Surrogate-model predictions for possibly hypothetical materials.

compound	symmetry	functional	intraband plasma frequency [eV]
AlY2Zn3	#166	ML-r2SCAN	4.51